Estimated by a model fitted to DFT

At the surrogate HSE06 level, Nb incorporated on the Hf sublattice paired with As incorporated on the Hf sublattice in monoclinic hafnium oxide (remark: shallow levels aren't counted) shows a (0/1−) defect level above the top of the valence band of 4.03 eV.
According to ML-estimated HSE06, Si incorporated on the Al sublattice paired with Se incorporated on the O sublattice in α-alumina [R-3c] (remark: shallow levels aren't counted) has a (2−/3−) defect level above the top of the valence band of 7.74 eV.